Estimates, from a fitted model

For each compound: ML-estimated band-gap energy [eV]; ML-estimated room-temperature thermal conductivity [W m⁻¹ K⁻¹]; ML-estimated formation enthalpy [eV atom⁻¹]; ML-estimated volume per atom [Å³]
cadmium bismuth selenide (CdBi2Se4) (space group I-4, No. 82), 0.62, 0.69, -0.40, 27.8
As0.4P0.6MoO5, 2.46, 3.24, -1.98, 13.15
Li1.94Na0.06SrGeS4, 3.75, 2.13, -1.44, 20.9
hafnium titanium oxide (Hf0.4Ti1.6O4), 3.22, 2.94, -3.37, 10.79
ytterbium neodymium sulfide (YbNdS3), 1.79, 1.37, -2.28, 22.7
Ga0.4Sb1.6S0.06, 0.50, 1.31, -0.11, 29.5
CuNiP2O7, 2.98, 3.81, -2.01, 10.67
HTa3O8, 4.00, 3.39, -2.84, 10.92
Pr0.98Sb0.81Te0.847P0.363, 0.47, 3.05, -1.31, 28.3
NaTa3S2O12, 4.03, 2.14, -2.37, 13.87
CsCd4Ga5Te11.04S0.96, 1.72, 0.77, -0.56, 32.2
Ho2S16Sb4Sr3, 1.85, 0.78, -1.14, 24.1
Cs2NaLa0.98Ce0.02Br6, 5.23, 0.52, -2.19, 38.2
barium palladium oxide (BaPd3O4), 0.41, 5.3, -1.26, 13.59
calcium cadmium sulfide (Ca2CdS3), 3.31, 2.33, -1.83, 22.8
lithium zinc telluride (Li6ZnTe4), 2.83, 2.08, -1.06, 23.5
indium gallium arsenide (In0.95Ga0.05As), 0.45, 11.4, -0.29, 27.6
Sr0.85Ca0.15O, 5.58, 4.47, -3.11, 16.46
ordered Al0.8In0.2Sb, 1.53, 10.0, -0.23, 29.9
KAl3As2Se8, 2.05, 0.80, -0.76, 26.8
tantalum nickel oxide (Ta2Ni3O8), 3.32, 4.23, -2.24, 10.63
YRb2Na0.08Ag0.92I6, 3.15, 0.340, -1.45, 41.7
Sr2Ni0.11Zn0.89TeO6, 4.10, 2.35, -2.34, 12.52
HgO0.05Te0.95I, 1.75, 0.366, -0.24, 35.8
Cd0.9Zn0.1Te0.96S0.04, 1.56, 2.10, -0.52, 32.5
NaB3P2O10, 7.88, 2.92, -2.60, 10.89
K6Fe3Co4S3F17, 2.82, 2.07, -2.37, 15.77
ordered Mg0.25Hg0.75Te, 0.42, 0.96, -0.36, 33.3
cobalt sulfide (Co2S3), 0.52, 7.7, -0.53, 14.78
BaSiAg2Se4, 1.79, 0.469, -0.90, 25.8
calcium molybdenum oxide (CaMo6O8), 0.90, 3.08, -1.90, 11.99
RbS7Ir2As, 1.66, 2.87, -0.53, 22.4